Approximate values from a learned model for known or invented materials (not simulated directly):

## CaO2 (Immm)
ML-r2SCAN results
lattice vibrational free energy at 600 K: -56 meV per atom